Rough figures, taken from calculations and perturbed at random.

In approximate HSE06, the segregation energy from bulk Ge associated with nitrogen occupying the germanium site at the interface of GaAs grown on (110)-oriented germanium (1.46 x 10^14 cm^-2) is about -0.35 eV.
Approximate r2SCAN+rVV10 with HSE06 band edges predicts the CBO (WSi2N4 relative to Mo0.25W0.75Se2) for a WSi2N4/MoxW1−xSe2 (x = 0.25) heterobilayer to be 0.2 eV.
For ZrB2 deposited on Ge(100) (remark: this method failed its lab check), the approximate r2SCAN with HSE06 band edges barrier height Φ_Bp is about 0.13 eV.
Here the 2D migration barrier in the (0 0 1) plane for V_Ti-mediated Ga_Ti diffusion in Ti (P6_3/mmc, hcp) is given by approximate r2SCAN as 0.7 eV.
Next is V_C-mediated N_C diffusion in SiC (P6_3mc, 4H, singly negative), where approximate HSE06 puts the max. E_TS over solute jumps at 3.53 eV.
